Neural-network predictions for known or invented materials (not calculations)

With ML-DFT (r2SCAN), we obtain for intermetallic Ba<sub>2</sub>PtZn (Amm2) a shear modulus of 10.8 GPa.
With ML-DFT (r2SCAN), we obtain for Y<sub>2</sub>Zn<sub>3</sub>As<sub>4</sub>Al (P-4m2) a shear modulus of 26.7 GPa.